Estimated by a model fitted to DFT

With surrogate r2SCAN+rVV10, we obtain for the cubic SrSe(100)/cubic C(111) interface a work of separation of 1 J m⁻².